These calculated values have been blurred a little, so none is exact.

As for the Fddd BaAu2P4(001)/Pnma ThS2(100) heterointerface, the valence band discontinuity ΔE_v (positive if higher in BaAu2P4) with approximate r²SCAN+rVV10 with HSE06 band edges comes out at 1.2 eV.
For the valence band discontinuity ΔE_v (positive if higher in MgAl2C2) of the P-3m1 MgAl2C2(0001)/R-3m LiCoO2(0001) heterointerface, approximate r²SCAN+rVV10 with HSE06 band edges yields about 2.51 eV.
The approximate r²SCAN+rVV10 with HSE06 band edges value of the valence band discontinuity ΔE_v (positive if higher in InN) for P63mc InN(10-10) on Fdd2 TiP2S6(100) is about 0.81 eV.
Using approximate r²SCAN+rVV10 with HSE06 band edges, we find that the valence band discontinuity ΔE_v (positive if higher in AlSb) for F-43m AlSb(110) on Pnma CaSnO3(100) is 2.55 eV.
Estimated valence band discontinuity ΔE_v (positive if higher in AgI) for the F-43m AgI(110)/I4mm BaSrTi2O6(100) [perovskite (110)] heterointerface (approximate r²SCAN+rVV10 with HSE06 band edges): about 1.59 eV.
Property: valence band discontinuity ΔE_v (positive if higher in GaS); system: the P6_3/mmc GaS(0001)/Pnma Sr2Si(100) heterointerface; approximate r²SCAN+rVV10 with HSE06 band edges value: -2.11 eV.
We consider the P4/nmm LaSF(001)/I-42m Cu2ZnSiTe4(001) heterointerface, for which the approximate r²SCAN+rVV10 with HSE06 band edges valence band discontinuity ΔE_v (positive if higher in LaSF) is about -1.69 eV.
This section concerns Pmc21 ScAlN2(110) [wurtzite (10-10)] on F-43m AlP(110), whose valence band discontinuity ΔE_v (positive if higher in ScAlN2) in approximate r²SCAN+rVV10 with HSE06 band edges is -0.73 eV.
The valence band discontinuity ΔE_v (positive if higher in Hg2GeSe4) obtained with approximate r²SCAN+rVV10 with HSE06 band edges for I-4 Hg2GeSe4(001) on Ia-3 Mg3P2(110) is 0.1 eV.
Estimated valence band discontinuity ΔE_v (positive if higher in CaAgP) for the P-62m CaAgP(10-10)/R-3m Bi2Se3(0001) heterointerface (approximate r²SCAN+rVV10 with HSE06 band edges): about 1.3 eV.
The predicted valence band discontinuity ΔE_v (positive if higher in ZrO2) for the Fm-3m ZrO2(110)/Ia-3 Mg3P2(110) heterointerface, using approximate r²SCAN+rVV10 with HSE06 band edges, is -2.54 eV.
Next is the Pm-3m BaZrO3(110)/F-43m CdS(110) heterointerface, where approximate r²SCAN+rVV10 with HSE06 band edges puts the valence band discontinuity ΔE_v (positive if higher in BaZrO3) at about -0.78 eV.
For reference, the approximate r²SCAN+rVV10 with HSE06 band edges valence band discontinuity ΔE_v (positive if higher in Bi2MgO6) for the P4_2/mnm Bi2MgO6(110)/Fm-3m Li2S(110) heterointerface is -1.08 eV.
According to approximate r²SCAN+rVV10 with HSE06 band edges, the valence band discontinuity ΔE_v (positive if higher in MgMoN2) for the P6_3/mmc MgMoN2(0001)/P4bm Ba2TiSi2O8(100) heterointerface equals 5.2 eV.
The approximate r²SCAN+rVV10 with HSE06 band edges functional places the valence band discontinuity ΔE_v (positive if higher in ScPtSb) for the F-43m ScPtSb(110)/I-42m Cu2ZnGeS4(110) heterointerface at 1.8 eV.
When Pbca ZnAs(010) on P42/mnm MgF2(100) is treated with approximate r²SCAN+rVV10 with HSE06 band edges, the valence band discontinuity ΔE_v (positive if higher in ZnAs) is 6.7 eV.
